# Machine-learning estimates for known or invented materials (not first-principles results)

orthorhombic Cs2SbTe3 (Immm, orthorhombic); ML-r²SCAN+rVV10; bulk modulus: 16.7 GPa
Al0.625In0.375As/GaSb0.6875As0.3125 heterojunction, (001) orientation, at the in-plane lattice constant of Al0.5625Ga0.4375Sb; ML-HSE06 with spin–orbit coupling (remark: this method failed a lab check); conduction band offset (GaAs0.3125Sb0.6875 relative to In0.375Al0.625As): -0.18 eV
SiS2(010) [Ibam] with a Ca4Bi2O(001) [I4/mmm] overlayer, coincidence cell 3; ML-r²SCAN+rVV10 (remark: this method failed a lab check); work of separation: 0.26 J/m²
tetragonal Zn5Ag4Ge (P4/mmm, tetragonal); ML-DFT (r2SCAN); modulus of elasticity in shear: 19.2 GPa
Mn6Ga2FeGeB (P3m1), (11-20) surface; ML-DFT (r2SCAN); surface formation energy: 1.50 J/m²
TlBa4InTa2O12 (P4/m), (100) surface; ML-DFT (r2SCAN); surface formation energy: 1.18 J/m²
triclinic CdRh6S8I4 (P-1, triclinic); ML-r²SCAN+rVV10; electron effective mass: 0.71 m₀
trigonal PbZnO2 (P3_121, trigonal); ML-PBE0 (remark: without LO-TO splitting); ω_max(Γ): 640 cm-1
monoclinic BiScO3 (bismuth scandate) (P2_1/c, monoclinic), (011) surface plane; ML-DFT (r2SCAN); ionization energy: 5.24 eV
triclinic RaCd(SeO4)2 (P1, triclinic); ML-DFT (r2SCAN); static εr: 9.1
Ta17.2Mg7.9Hf5.6Zr2.3O66.9 glass; ML-r²SCAN+rVV10 (remark: a learned potential made the glass); mass density (ρ): 7.33 g cm⁻³
Si27.2Li5.5La4O63.2 glass; ML-r²SCAN with HSE06's shift (remark: a learned potential made the glass; this method failed a lab check); estimated Eg (Tauc): 6.68 eV